Approximate values from a learned model for real and hypothetical materials:

crystal & symmetry & method & unscreened plasma energy of free electrons [eV] \\
\hline
Cd$_{2}$Co$_{3}$Ga$_{8}$La$_{9}$Zr$_{3}$ & C2/m & ML-DFT (r2SCAN) & 1.85 \\